Al2GaScLa4O12 (R-3); ML-r2SCAN meta-GGA; energy of formation -3.5 eV per atom